Estimates for ideal, clean interfaces

[surrogate r²SCAN+rVV10] P4/nmm BiOBr(001) on Fm-3m BaO(100): work of separation = 0.35 J/m²
[surrogate r²SCAN+rVV10] R-3c GaF3 (0001) on P3121 AlPO4 (0001): work of separation = 3.04 J/m²
[surrogate r²SCAN+rVV10] P6/mmm YSi2(11-20) on P63/mmc Os(0001): work of separation = 3.55 J/m²
[surrogate r²SCAN+rVV10] Ca(001) on B-ended TiB2(0001) (aluminium diboride structure) (remark: this method has passed no lab check, and failed one on pairs that react): work of separation = 3.4 J/m²
[surrogate r²SCAN+rVV10] P63/mmc Mo2GaC (0001) on Pm-3m CsAu (110) (remark: this method failed a lab check: work of separation): work of separation = 1.32 J/m²
[surrogate r²SCAN+rVV10] P-3m1 BaMg2Bi2 (10-11) on Fdd2 Sr3As4 (010): work of separation = 0.61 J/m²
[surrogate r²SCAN+rVV10] Pm-3m SmRh (110) on P3121 GeO2 (01-11) (remark: this method failed a lab check: work of separation): work of separation = 3.09 J/m²
[surrogate r²SCAN+rVV10] P-6m2 LiPd (10-11) on Cmc21 Si2N2O (100) (remark: this method failed a lab check: work of separation): work of separation = 3 J/m²
[surrogate r²SCAN+rVV10] NiGe (210) (MnP structure)–Ta (110) interface (remark: this method has passed no lab check, and failed one on pairs that react): work of separation = 3.56 J/m²
[surrogate r²SCAN+rVV10] Fm-3m Pb (110) on Pm-3m FeRh (110): work of separation = 1.97 J/m²
[surrogate r²SCAN+rVV10] Fd-3m PrPt2 (100) on Pm-3m LaPb3 (100): work of separation = 2.16 J/m²
[surrogate r²SCAN+rVV10] Fm-3m LaS (100) on P63/mmc PdTe (10-11): work of separation = 1.61 J/m²
[surrogate r²SCAN+rVV10] Cmcm SrSn(010) on Pm-3n V3Sb(110): work of separation = 1.89 J/m²
[surrogate r²SCAN+rVV10] Cmce CoGe2 (110) on P213 CoSi (111): work of separation = 3.53 J/m²
[surrogate r²SCAN+rVV10] Pm-3n V3Ge (110) on I-42d ZnSnAs2 (110) (remark: this method failed a lab check: work of separation): work of separation = 3.59 J/m²
[surrogate r²SCAN+rVV10] P42/nmc Nb4O5 (101) on P-3m1 HfTe2 (0001): work of separation = 1.09 J/m²
[surrogate r²SCAN+rVV10] Pm-3m YZn (110) on P6/mmm AlB2 (0001): work of separation = 3.24 J/m²
[surrogate r²SCAN+rVV10] Fm-3m Au (110) on P21/m HfTe3 (001): work of separation = 1.32 J/m²
[surrogate r²SCAN+rVV10] P4132 Mo3Al2C (110) on Pm-3m FeCo (110): work of separation = 3.87 J/m²
[surrogate r²SCAN+rVV10] P4/mmm CoPt(100) on I4/m Zr5Te4(110): work of separation = 2.52 J/m²
[surrogate r²SCAN+rVV10] C2/c Pd5B2 (100) on Fm-3m K2Te (111) (remark: this method failed a lab check: work of separation): work of separation = 0.93 J/m²
[surrogate r²SCAN+rVV10] Pm-3m SmRh (100) on P63/mmc Hf3Al3C5 (0001): work of separation = 3.96 J/m²
[surrogate r²SCAN+rVV10] Pm-3m HfRu(111) on P63/mmc Tm(0001): work of separation = 3.93 J/m²
[surrogate r²SCAN+rVV10] P6/mmm LaZn5 (10-10) on Pm-3m ScRh3 (100): work of separation = 4.2 J/m²
[surrogate r²SCAN+rVV10] P21/c As2S3 (010) on I4/mcm TlInTe2 (110): work of separation = 0.28 J/m²
[surrogate r²SCAN+rVV10] Fm-3m NaCl (110) on P4/nmm LaSF (101): work of separation = 0.69 J/m²
[surrogate r²SCAN+rVV10] Fm-3m ZrC (100) on Fm-3m HfB12 (100): work of separation = 3.27 J/m²
[surrogate r²SCAN+rVV10] Pnma Co2Si(101) on Fm-3m LiI(110) (remark: this method failed a lab check: work of separation): work of separation = 0.91 J/m²
[surrogate r²SCAN+rVV10] P-421c Pd4S (100) on P4/mmm MnPd (101): work of separation = 3.34 J/m²
[surrogate r²SCAN+rVV10] Pnma Ni2Ge (101) on Pnma PtSi (100): work of separation = 3.21 J/m²
[surrogate r²SCAN+rVV10] Fm-3m InTe(111) on Pm-3m ZrIr3(111): work of separation = 2.48 J/m²
[surrogate r²SCAN+rVV10] Pm-3m YAg (110) on Fm-3m Cu (100): work of separation = 2.77 J/m²